Neural-network predictions for known or invented materials

Compound & Symmetry & System & Functional & Remark & Result \\
\hline
In$_x$Ga$_{1-x}$As (x = 0.0625)–In$_x$Al$_{1-x}$P (x = 0.375) heterointerface, coherently strained to (001)-oriented GaSb & - & - & ML-HSE06+SOC & this method failed a lab check & electron barrier from the first layer into the second 0.54 eV \\
MnNiHg4Pd2O8 & P2/m & - & ML-HSE06 hybrid DFT & - & estimated band gap 0.18 eV \\
CoAl(110) on B-ended HfB2(0001) (aluminium diboride structure) & - & - & ML-r2SCAN+rVV10 & this method failed a lab check & work of separation 4.61 J/m² \\
monoclinic Ga$_2$Zn$_2$SrN$_4$(1 1 0) surface & Cm, No. 8 & from the bulk band edges & ML-HSE06 hybrid DFT & - & ionization energy 4.29 eV \\
melt-quenched amorphous SnO$_2$-SrO (molar ratio 92:8) & - & - & ML-r2SCAN+rVV10 & a learned potential made the glass & density 6.37 g/cm³ \\
tetragonal Ga$_2$ZnTe$_4$ & I$\bar{4}$, No. 82 & interstitial Zn (Zn$_{\mathrm{i}}$) diffusion, ion charge: 2, path: the easiest & ML-HSE06 on a learned potential's paths & - & migration barrier 0.77 eV \\
cubic Tl$_2$Al$_3$LiCs$_2$F$_{14}$ & Fm$\bar{3}$m, No. 225 & at 300 K & ML-r2SCAN meta-GGA & - & isotopically pure lattice thermal conductivity 0.88 W/(m K) \\
Rb2Co3S4 & Ibam & - & ML-r2SCAN+rVV10 & - & electron effective mass 3.7 electron masses \\
monoclinic MgSi$_{16}$O$_{32}$ & P2/m, No. 10 & - & ML-GGA-PBEsol & - & static dielectric constant 4.91 \\
Sr3Mg6Zn5 & Pmmn & - & ML-r2SCAN meta-GGA & - & plasma frequency 3.60 eV \\
indium arsenide–In$_{0.6875}$Al$_{0.0625}$Ga$_{0.25}$As$_{0.6875}$Sb$_{0.3125}$ heterointerface, coherently strained to (001)-oriented InAs & - & - & ML-HSE06+SOC & this method failed a lab check & electron barrier from the first layer into the second 0.23 eV \\
Y3Mg50Zr & P3m1 & - & ML-r2SCAN meta-GGA & - & formation energy 0.00 eV per atom \\